| Crystal | Theory | Rigid work of separation [J m-2] |
|---|---|---|
| ML tin disulfide contacted by zirconium nitride (100) | ML-r2SCAN+rVV10 | 2.96 |
| ML arsenene contacted by iridium oxide (110) | ML-r2SCAN+rVV10 | 2.10 |
| ML hafnium diselenide contacted by magnesium (10-10) | ML-r2SCAN+rVV10 | 0.64 |
| ML platinum disulfide contacted by tantalum (110) | ML-r2SCAN+rVV10 | 5.37 |